In place of calculations or measurements, all entries below give a machine-learned model's estimate of what the named method would yield. Some random noise has been added.

For Au substituting for Ge and interstitial H on neighbouring sites in SiGe (F-43m) (remark: all defects neutral), the binding energy at the ML-predicted HSE06 level of theory is 1.4 eV.
The defect-pair binding energy (all species neutral, positive for attraction) that ML-predicted HSE06 assigns to an interstitial Sc atom directly beside the Nb interstitial in SiGe, ordered as zinc blende (the real alloy is random) is about 1.3 eV.
The value we adopt for the ML-predicted HSE06 binding energy (neutral pair relative to its separate neutral parts, positive if bound) of Zr substituting for Ge paired with one Ca atom in place of a host Ge atom at nearest-neighbour distance in germanium is about 2.38 eV.
Turning to the nearest-neighbour configuration of substitutional Ti and Ru occupying one Si site in Si (Fd-3m), the ML-predicted HSE06 defect-pair binding energy (all species neutral, positive for attraction) amounts to about 1.1 eV.
With the ML-predicted HSE06 functional, the capture energy (drop in energy on adding one neutral interstitial to the neutral cluster) for H at an interstitial site held at a dopant-vacancy complex of composition B3V in Si (Fd-3m) works out to 3.1 eV.
Estimated trap binding energy (last interstitial only, all species neutral, positive if trapped) for the complex formed when an interstitial S atom joins a vacancy whose nearest neighbours include one Se in germanium (ML-predicted HSE06): 3.2 eV.
Method: ML-predicted HSE06; property: interstitial-to-cluster binding energy; structure: the defect in germanium made by adding the O_i defect to a vacant site bordered by four Mg in substitutional positions (remark: all defects neutral); value: 5.7 eV.
Property: interstitial-to-cluster binding energy; system: an extra Pt atom between lattice sites attached to a complex of one vacancy and two Se on adjoining lattice sites in Si (Fd-3m) (remark: all defects neutral); ML-predicted HSE06 value: 2.9 eV.
With the ML-predicted HSE06 functional, the binding energy (cost of moving the two defects far apart, all species neutral) for As at a site normally held by Si adjacent to B on the Ge sublattice in SiGe, ordered as zinc blende (the real alloy is random) works out to 1.4 eV.
For the incremental interstitial binding energy of the complex formed when an extra B atom between lattice sites joins the vacancy-centred B3V cluster in Ge (remark: all defects neutral), ML-predicted HSE06 yields 4.5 eV.
Going by ML-predicted HSE06, the neutral-pair binding energy for a defect pair in Ge with an extra Pd atom between lattice sites next to an extra Cl atom between lattice sites should be 0.98 eV.
